# Neural-network predictions

With ML-HSE06, we obtain for interstitial selenium (Se(i)) in monoclinic ordered KGa0.5Al0.5Se2 (C2/c, monoclinic) (remark: further charges may be stable) a donor level (+1/0) below Ec of 2.83 eV.
With ML-r2SCAN, we obtain for orthorhombic intermetallic V4NiPt (Pca21, orthorhombic) an interband contribution to ε2 at 1.25 eV of 50.1.